Machine-learning estimates, not calculations

GeO2, diffusing C interstitials in the -2 charge state, α-quartz | ML-r2SCAN | energy barrier for diffusion (excluding formation): 1.79 eV
TaN, S substituting Ta and migrating via a Ta vacancy, WC-type | ML-r2SCAN | rate-limiting migration barrier: 3.76 eV
Ir, Ca_Ir + V_Ir complex, fcc | ML-r2SCAN | energy barrier for diffusion (excluding formation): 2.52 eV
Sc2O3 (space group Ia-3), Be migration by the interstitial mechanism, bixbyite, charge +2 | ML-estimated r2SCAN | migration barrier: 1.87 eV
CdTe, +2 state of W_i, zinc-blende | ML-predicted r2SCAN | long-range migration barrier: 0.99 eV
θ-Al2O3, +6 state of interstitial W atoms | surrogate HSE06 | rate-limiting migration barrier: 2.76 eV
Nb (space group Im-3m), vacancy-assisted Mg on Nb sites (with V_Nb), bcc | ML-predicted r2SCAN | diffusion barrier: 0.89 eV
HfO2, W atom at an interstitial site in the +4 charge state, monoclinic | surrogate HSE06 | migration barrier: 2.85 eV
Si2N2O, Ta in interstitial configuration carrying total charge +3, orthorhombic | surrogate HSE06 | migration energy: 1.18 eV
ZnTe (space group F-43m), niobium hopping via vacancies, zinc-blende, on Zn's site, paired with a vacancy of Zn, charge -1 | ML-estimated HSE06 | long-range migration barrier: 1.58 eV
InGaZnO4 (space group P2/m), interstitial Ca with charge +2, ordered crystalline | ML-predicted HSE06 | diffusion barrier: 1.02 eV
SiC, 0 state of vacancy-mediated As_C (V_C partner), 4H | ML-r2SCAN | long-range migration barrier: 4.63 eV